Values estimated by a neural network for possibly hypothetical materials (not simulated directly):

Crystal; Symmetry; Theory; Result
thallium silver palladium fluoride (Tl2AgPdF6); R3, rhombohedral; ML-r2SCAN meta-GGA; E_form (SOC) -1.6 eV per atom
Ba-Sn-Zn compound Ba3Sn4Zn; I4/mcm, tetragonal; ML-r2SCAN meta-GGA; average imaginary part of the interband relative permittivity (800–2500 nm) 17
Au3Ba9Bi6Cu2Rh3; Pmmm, orthorhombic; ML-r2SCAN+rVV10; spectral reflectance R(λ) at 633 nm 43 %
Ca-Sr-Ag compound Ca2SrAg; P4mm, tetragonal; ML-r2SCAN meta-GGA; vm 2.1 km/s
La2Mo2O10PtZn; C2/m, monoclinic; ML-r2SCAN meta-GGA; V/N 14 Å^3/atom
Th3AsSe2; Immm; ML-r2SCAN meta-GGA; spectral reflectance R(λ) at 650 nm 44 %
Ca-Pt-Al compound CaPt2Al2; P4/nmm, tetragonal; ML-r2SCAN meta-GGA; C33 165 GPa
SrPd4(PO4)6; Pmmm; ML-r2SCAN meta-GGA; C33 130 GPa